Estimated by a model fitted to DFT

- rhombohedral NaBiO3(0001) with a palmierite-type Ba3P2O8(0001) overlayer: ML-estimated r²SCAN+rVV10 work of interfacial separation 1.04 J m⁻²
- post-perovskite CaPtO3(001) with a tetragonal Mo3B2(110) overlayer: ML-estimated r²SCAN+rVV10 (remark: this method failed a lab check: work of separation) work of interfacial separation 2.43 J m⁻²